Q: What does ML-r²SCAN give for monoclinic BaPr₂Lu₂O₇ (P2₁)?
A: The εs is 24.

Q: What does ML-r2SCAN and r2SCAN+rVV10 give for triclinic C₇H₁₂NO₅P (P-1)?
A: The εs is 4.0.

Task: estimate the ML-r2SCANh result for ErIn(BO3)2 (R-3).
Answer: εs 10

Task: estimate the ML-r²SCAN result for tetragonal Rb₃IrH₅ (P4/mbm).
Answer: εs 9

Q: What does ML-r²SCAN give for Cs2KTa(O2)4 (I-42m)?
A: The εs is 8.

Task: estimate the ML-r2SCANh result for rhombohedral Ge₉Te₄W₂O₃₆ (R-3).
Answer: εs 13

Task: estimate the ML-r2SCAN+rVV10 and HSE06 result for tetragonal MnSn₄Te₅Pb₃S₃ (I-4).
Answer: εs 71

Task: estimate the ML-r²SCAN result for hexagonal SrAl₂O₄ (P6₁22).
Answer: εs 10

Q: What does ML-r2SCAN and r2SCAN+rVV10 give for Na4ZrSeS3 (I-42m)?
A: The εs is 6.3.

Task: estimate the ML-r²SCAN result for triclinic K₉La₂AlNi₂BiSb₃ (P-1).
Answer: εs 15

Q: What does ML-r²SCAN give for LiZn4As3 (R-3m)?
A: The εs is 39.

Q: What does ML-r²SCAN give for triclinic MnH₆C₂P₂O₆ (P-1)?
A: The εs is 5.2.

Task: estimate the ML-r²SCAN result for La2W3O12 (C2/c).
Answer: εs 11

Q: What does ML-r²SCAN give for orthorhombic Na₂LiSn₆F₂₇ (Fdd2)?
A: The εs is 6.1.

Task: estimate the ML-r²SCAN result for Zr3W2O12 (Pbcn).
Answer: εs 10

Task: estimate the ML-r2SCAN+rVV10 and HSE06 result for cubic Cs₂AgAsCl₆ (Fm-3m).
Answer: εs 11

Q: What does ML-r2SCAN+U+rVV10 and HSE06 give for monoclinic VTeSe₄ (P2₁/c)?
A: The εs is 14.

Task: estimate the ML-r2SCAN+rVV10 result for tetragonal V₅SbO₁₅ (P4/n).
Answer: εs 55

Q: What does ML-r²SCAN give for monoclinic Ca₂SnO₂S₂ (C2/m)?
A: The εs is 18.

Q: What does ML-r2SCAN and r2SCAN+rVV10 give for tetragonal BaBrCl (P4/nmm)?
A: The εs is 8.

Q: What does ML-r2SCAN and HSE06 give for monoclinic KNd₂NbO₆ (C2/m)?
A: The εs is 14.

Q: What does ML-r2SCAN and r2SCAN+rVV10 give for orthorhombic TlGeCl₃ (Pnma)?
A: The εs is 27.

Task: estimate the ML-r²SCAN result for CsNaCd3O4 (Cm).
Answer: εs 12

Task: estimate the ML-PBEsol+U result for orthorhombic Li₂TiO₃ (Cmc2₁).
Answer: εs 8

Task: estimate the ML-r2SCAN and r2SCAN+rVV10 result for hexagonal Al₄In₁₅B₅S₃₆ (P6₃cm).
Answer: εs 13

Task: estimate the ML-r²SCAN result for Tl2ReO5 (P3).
Answer: εs 14

Task: estimate the ML-r2SCAN and r2SCAN+rVV10 result for orthorhombic RbNd₂CuS₄ (Cmcm).
Answer: εs 14

Task: estimate the ML-r²SCAN result for orthorhombic La₈Mo₃WO₂₄ (Pmn2₁).
Answer: εs 23

Q: What does ML-r2SCAN and r2SCAN+rVV10 give for monoclinic Zn₃ZrS₂Br₆ (P2₁/c)?
A: The εs is 9.

Task: estimate the ML-r2SCAN and r2SCAN+rVV10 result for triclinic U₂Cr₃MoO₁₈ (P-1).
Answer: εs 10

Q: What does ML-r2SCAN+U and HSE06 give for monoclinic Mn₂Si₃O₈ (C2/m)?
A: The εs is 10.

Task: estimate the ML-r2SCAN+rVV10 and HSE06 result for monoclinic Ge₃Te₂F₁₆ (C2/m).
Answer: εs 8